compound & symmetry & method & result \\
\hline
La6CuZn5 & Cmmm & ML-r2SCAN & ħω_p 3.38 eV \\
MgPtAuIn & P4mm, #99 & ML-r2SCAN & ħω_p 7.55 eV \\
MgNiBi4Ga2 & P4/mmm, #123 & ML-r2SCAN & ħω_p 5.56 eV \\
Al9NiSn2Rh5 & P4_2/mcm, #132 & ML-r2SCAN & ħω_p 4.52 eV \\
AlMg10Ga2 & Fmmm & ML-r2SCAN & ħω_p 6.29 eV \\
TaCo3 & Pm-3m & ML-r2SCAN & ħω_p 4.22 eV \\
Li3Hg & Pm-3m, #221 & ML-r2SCAN & ħω_p 6.89 eV \\
Ca10AlNi4P & I4/mcm & an ML model of the bands' velocities (r2SCAN, with PBEsol's spin-orbit correction) & r2SCAN plasma frequency 1.99 eV \\
BaTiCuSi2 & I-4m2 & ML-r2SCAN & ħω_p 2.43 eV \\
Ta2NbRuPt2 & Pmma, #51 & ML-r2SCAN & ħω_p 4.29 eV \\
InCuBi3TeO12 & R-3m & ML-r2SCAN & ħω_p 1.18 eV \\
SrIrIn & P-62m & ML-r2SCAN & ħω_p 3.39 eV \\